# A fitted model's guesses for real and hypothetical materials (not first-principles results)

| compound | method | remark | work of separation (WoS) [J m-2] |
|---|---|---|---|
| Ti (0001)/α-cristobalite-structured SiO2 (001) interface | ML-r2SCAN+rVV10 | this method failed a lab check | 3.30 |
| Al3Sc (111)/NiSi (011) interface | ML-r2SCAN+rVV10 | this method failed a lab check | 2.56 |
| Tl (0001)/NbSi2 (11−21) interface | ML-r2SCAN+rVV10 | this method failed a lab check | 1.35 |
| Pb (001)/BeAl2O4 (100) interface | ML-r2SCAN+rVV10 | this method failed a lab check | 0.81 |
| Ir (111)/Si-terminated Ti3SiC2 (0001) interface | ML-r2SCAN+rVV10 | this method failed a lab check | 4.67 |
| Bi(0001) on SrO(110) (rock salt structure) | ML-r2SCAN+rVV10 | this method failed a lab check | 0.73 |
| Re (0001)/ZnGa2O4 (001) interface | ML-r2SCAN+rVV10 | this method failed a lab check | 1.42 |
| Bi (0001)/MgB-terminated MgB2 (10−14) interface | ML-r2SCAN+rVV10 | this method failed a lab check | 0.88 |